All values below are estimates from a machine-learned model of what the named method would give, not calculations or measurements. Some random noise has been added.

For Be substituting for Si at the interface between amorphous Hf0.7Ga0.3O1.85 and SiGe3(001) (remark: an idealized interface; a learned potential made the glass), the segregation energy expected from ML-r2SCAN is -0.1 eV.
The table lists the ML-r2SCAN interfacial segregation energy for a single Sc interstitial at the V (bcc)/Si(110) interface (remark: an idealized interface) as -2.9 eV.
In the ML-r2SCAN description of substitutional As on the Ge site at the junction of amorphous Tm0.9Zn0.1O1.45 and Ge(001) (remark: an idealized interface; a learned potential made the glass), the segregation energy (minimum dopant energy over interface sites minus its energy within the semiconductor) is -0.4 eV.
Property: interfacial segregation energy (energy at the preferred interface site, taking the semiconductor interior as zero); system: interstitial Pd at the junction of ErSi and Ge(110) (remark: an idealized interface); ML-r2SCAN value: -1.9 eV.
The ML-r2SCAN result for the segregation energy per dopant atom of the B_Si substitutional defect at the interface that Si(111) forms with TiB2 (AlB2 type) (remark: an idealized interface) is -0.6 eV.
Turning to an interface between amorphous Y0.6B0.4O1.5 and Si(001) containing interstitial vanadium (remark: an idealized interface; a learned potential made the glass), the ML-r2SCAN interface segregation energy (lowest-energy interface site minus semiconductor bulk site) amounts to 0.04 eV.
Property: interface segregation energy (referenced to the dopant inside the semiconductor, negative if the best interface site attracts it); system: Sc at an interstitial site at the interface of SiGe(001) with an overlayer of Sr5Ge3 (remark: an idealized interface); ML-r2SCAN value: -1.7 eV.
With the ML-r2SCAN functional, the bulk-to-interface segregation energy for an extra Cr atom between lattice sites at the buried interface of Rh (fcc)-covered Si(001) (remark: an idealized interface) works out to -1.4 eV.
The ML-r2SCAN functional places the solute segregation energy (energy with the dopant at its preferred interface site less that with it in the semiconductor) for NiGe on Si(001) with one Pd atom in an interstitial position at the interface (remark: an idealized interface) at about -1.37 eV.
At the ML-r2SCAN level, the interfacial segregation energy for Na at an interstitial site at the buried interface of Zr2Si-covered Ge(001) (remark: an idealized interface) is -1.13 eV.
Question: For an interstitial Cr atom at the boundary between SiGe(001) and a film of Pb (remark: an idealized interface), what is the dopant segregation energy in ML-r2SCAN? Answer: about -1.10 eV.
